In₂LiRbTe₄ in I4̄ / ML-r2SCAN+rVV10 / hole mass: 0.69 m_e
Mo₆Ga₅AlCa₇Ba₃ in C2/m / ML-r²SCAN / energy of formation: -0.13 eV/atom
LaGaO₃–K₀.₅Ag₀.₅Ta₀.₂₅Sb₀.₇₅O₃ heterointerface, (001) orientation, at the in-plane lattice constant of SrTiO₃ / an ML model of a dielectric-dependent hybrid + SOC (remark: this method failed a lab check) / hole barrier from the first layer into the second: -0.22 eV
NbTaK₂O₆ in P3m1 / ML-r²SCAN / mean electron mass: 0.74 m_e
ScAg₂TlI₆ in R3 / ML-r2SCAN+rVV10 / mean electron mass: 3.0 m_e
SnBeCu₂Te₄ in I4̄2m, (111) slab / ML-r²SCAN / surface energy: 0.41 J/m2
AuAsSe₃ in R3m, (112̄0) slab / ML-RPBE / adsorption energy of H by RPBE: 0.11 eV
InBe₂PN₄ in Pmn2₁, (110) slab, from the bulk band edges / ML-r²SCAN / ionization energy: 5.42 eV